| Formula | Space group | Method | Highest longitudinal phonon frequency at gamma [cm-1] |
|---|---|---|---|
| SrAl2SiS6 | P1, No. 1 | ML-r2SCAN meta-GGA | 585 |
| Ag2In2TiS6 | Cc, No. 9 | ML-r2SCAN meta-GGA | 414 |
| MgNi4Pd8 | R-3m, No. 166 | ML-r2SCAN+U | 301 |
| C2H8B2F6HgNSe | Cmcm, No. 63 | ML-r2SCAN+rVV10 | 3595 |
| NiHf2O5 | P-1, No. 2 | ML-r2SCAN+U | 758 |
| RbLiMgO2 | C2/m, No. 12 | ML-r2SCAN meta-GGA | 683 |
| spinel magnesium indium selenide | - | ML-r2SCAN meta-GGA | 298 |
| CsBiSe2 | R-3m, No. 166 | ML-r2SCAN+rVV10 | 177 |
| V3Zn3O5F7 | P21/c, No. 14 | ML-r2SCAN+U | 841 |
| MgCa2Se3 | P-3m1, No. 164 | ML-r2SCAN+rVV10 | 300 |
| AgAl3As2Se2 | P-4m2, No. 115 | ML-r2SCAN meta-GGA | 414 |
| BaAg2SiSeS3 | P1, No. 1 | ML-r2SCAN meta-GGA | 535 |